ML-HSE06 predicts that the (1-10) surface of C4H9NO2S (P-1) (from the bulk band edges) has an ionization potential of 6.12 eV.
ML-HSE06 predicts that a (100)-oriented surface of strontium magnesium sulfide (Sr$_2$Mg$_3$S$_5$) (C2/m) (from the bulk band edges) has an ionization potential of 5.46 eV.
ML-r²SCAN gives a (011)-oriented Cs1 H3 Li2 O3 surface (Cmcm) (from the bulk band edges) an ionization potential of 4.76 eV.
ML-r²SCAN predicts that a (001)-oriented surface of lanthanum niobium oxide (LaNb$_3$O$_9$) (Cmcm) (from the bulk band edges) has an ionization potential of 6.03 eV.